Estimates, from a fitted model

# ML-estimated band-gap energy [eV]; ML-estimated Debye temperature [kelvins]; ML-estimated volume per atom [Å^3]; ML-estimated bulk modulus B [GPa]
SrAu0.98Bi0.02I5O15, 2.52 210 16.02 33.0
BiVTi2O8, 2.59 420 12.15 115
ZrNaTlSe3 (Cmcm), 1.21 180 26.4 30.0
ClCO, 4.77 200 18.02 7.3
CuHg3Se2Br4, 1.78 120 28.4 23.6
CrZn2S0.05O3.95, 2.43 470 11.15 152
Ce3Si2Se8I0.9Br0.1 (C2/c), 2.06 210 27.1 45.7
SnBa4As4, 0.69 200 33.7 36.3